Estimated by a model fitted to DFT

{"formula": "SiGe, ordered as zinc blende (the real alloy is random)", "case": "complex of a F atom occupying a Ge site and a Mn interstitial", "xc": "ML-predicted HSE06", "remark": "shallow levels aren't counted", "+1/0 ionization level above the VBM [eV]": 0.5}
{"formula": "h-BN", "sg": "P63/mmc", "case": "P on B's site next to Si on B's site", "xc": "ML-predicted HSE06", "remark": "shallow levels aren't counted", "transition level above valence band (+3/+2) [eV]": 1.56}
{"formula": "LiTaO3", "sg": "R3c", "case": "Fe interstitial [+1], rhombohedral", "xc": "ML-predicted r2SCAN", "hopping barrier for long-range diffusion [eV]": 1.25}
{"formula": "cubic GaAs", "case": "C replacing an As atom next to an extra, interstitial Be atom", "xc": "ML-predicted HSE06", "charge-neutral pair binding energy [eV]": 1.82}
{"formula": "4H-SiC", "case": "single F atom replacing C and B at a site normally held by C side by side", "xc": "estimated HSE06", "complex binding energy, B_C(-1) + F_C(+1) → B_C–F_C(0) [eV]": 1}
{"formula": "HfO2", "sg": "Pca21", "case": "complex of the Fe_Hf substitutional defect and the N-on-O substitution at nearest-neighbour separation", "xc": "ML-estimated HSE06", "neutral-state association energy [eV]": 1.34}
{"formula": "α-quartz GeO2", "sg": "P3121", "case": "one Si atom in place of a host Ge atom and Ba at a site normally held by Ge on neighbouring sites", "xc": "ML-HSE06", "binding energy in the neutral charge state [eV]": 0.73}
{"formula": "Nb", "sg": "Im-3m", "case": "vacancy-mediated Au_Nb (V_Nb partner), bcc", "xc": "estimated r2SCAN", "activation energy for migration [eV]": 1.31}
{"formula": "GaSb", "sg": "F-43m", "case": "Hf migration by the interstitial mechanism, zinc-blende, charge +2", "xc": "ML-predicted r2SCAN", "energy barrier for diffusion (excluding formation) [eV]": 1.42}
{"formula": "zinc-blende CdTe", "sg": "F-43m", "case": "I on Te's site next to a vacancy of Te", "xc": "estimated HSE06", "pair binding energy for a Fermi level at the conduction band's bottom [eV]": 0.25}
{"formula": "wurtzite AlN", "case": "Ga on Al's site next to Ta on Al's site", "xc": "ML-HSE06", "binding energy (positive if they attract) (between neutral defects) [eV]": 0.07}
{"formula": "CuAu-I ordered InGaAs2", "sg": "P-4m2", "case": "B on In's site next to S on As's site, an ordered alloy", "xc": "surrogate HSE06", "binding energy (positive if they attract) (B_In(0) + S_As(+1) → B_In–S_As(+1)) [eV]": -0.21}
{"formula": "monoclinic ZrO2", "case": "one As atom in place of a host Zr atom paired with an extra Fe atom between lattice sites at nearest-neighbour distance", "xc": "estimated HSE06", "remark": "shallow levels aren't counted", "+2/+1 thermodynamic level (from VBM) [eV]": 2.82}
{"formula": "α-Al2O3", "sg": "R-3c", "case": "nearest-neighbor pair of a F interstitial and Sn replacing an Al atom", "xc": "surrogate HSE06", "binding energy of the pair in charge state -2 [eV]": 0.16}
{"formula": "bixbyite Y2O3", "case": "1NN complex of a single H interstitial with C at an interstitial site", "xc": "ML-estimated HSE06", "remark": "shallow levels aren't counted", "transition level below conduction band (-1/-3) [eV]": 1.13}
{"formula": "cubic ZnTe", "case": "F replacing a Te atom beside C at a Zn site", "xc": "estimated HSE06", "complex binding energy with E_F at mid-gap [eV]": 1.08}
{"formula": "bixbyite In2O3", "case": "Mg_In-Ni_i pair", "xc": "ML-predicted HSE06", "binding energy for E_F pinned at the conduction band's bottom [eV]": 0.73}
{"formula": "wurtzite GaN", "sg": "P63mc", "case": "La on Ga's site next to Zn on Ga's site", "xc": "ML-predicted HSE06", "Fermi-level-dependent binding energy at the valence band's top [eV]": 0.49}
{"formula": "CaF2", "sg": "Fm-3m", "case": "silicon in place of one calcium atom beside an As_Ca substitution", "xc": "estimated HSE06", "pair binding energy for a Fermi level at mid-gap [eV]": 0.33}
{"formula": "Si-I", "case": "P_Si-Fe_i pair", "xc": "estimated HSE06", "complex binding energy with E_F at the conduction band's bottom [eV]": 0.01}
{"formula": "Ti", "case": "vacancy-assisted Be on Ti sites (with V_Ti), hcp", "xc": "surrogate r2SCAN", "long-range migration barrier [eV]": 0.99}
{"formula": "Hf0.5Zr0.5O2 in hafnia's polar orthorhombic form, with Hf and Zr in alternate (001) planes", "case": "Ca_Zr-Mg_Hf pair", "xc": "ML-predicted HSE06", "remark": "shallow levels aren't counted", "-1/-2 level relative to the VBM [eV]": 1.32}
{"formula": "bixbyite Sc2O3", "case": "F atom occupying an O site paired with substitutional W on the Sc sublattice", "xc": "ML-estimated HSE06", "binding energy with pair and constituents neutral [eV]": 0.78}
{"formula": "germanium", "case": "N on Ge's site next to Zn on Ge's site", "xc": "estimated HSE06", "fixed-charge binding energy for N_Ge(+1) + Zn_Ge(-2) → N_Ge–Zn_Ge(-1) [eV]": 1.41}